Estimates for ideal, clean interfaces

{"formula": "Fm-3m Ag(100) on Fm-3m PbSe(111)", "xc": "ML-predicted r2SCAN+rVV10", "remark": "this method failed a lab check: work of separation", "work of separation [J/m²]": 0.63}
{"formula": "tetragonal CuAl₂ (110)/cubic VH₂ (110) stack", "xc": "ML-predicted r2SCAN+rVV10", "work of separation [J/m²]": 2.35}
{"formula": "hexagonal C (0001)/CdI2-type PdTe₂ (0001) stack", "xc": "ML-predicted r2SCAN+rVV10", "work of separation [J/m²]": 0.32}
{"formula": "hexagonal LaGa₂ (0001)/orthorhombic OsP₂ (010) stack", "xc": "ML-predicted r2SCAN+rVV10", "remark": "this method failed a lab check: work of separation", "work of separation [J/m²]": 2.56}
{"formula": "cubic YB₁₂ (111)/hexagonal Ti₂InN (0001) stack", "xc": "ML-predicted r2SCAN+rVV10", "work of separation [J/m²]": 8.4}
{"formula": "monoclinic CoGe (100)/orthorhombic Rb₂PtS₂ (001) stack", "xc": "ML-predicted r2SCAN+rVV10", "remark": "this method failed a lab check: work of separation", "work of separation [J/m²]": 0.56}
{"formula": "hexagonal Re (0001)/cubic LaMg (100) stack", "xc": "ML-predicted r2SCAN+rVV10", "work of separation [J/m²]": 2.9}
{"formula": "trigonal ZrTe₂ (0001)/trigonal HfS₂ (0001) stack", "xc": "ML-predicted r2SCAN+rVV10", "remark": "this method failed a lab check: work of separation", "work of separation [J/m²]": 0.25}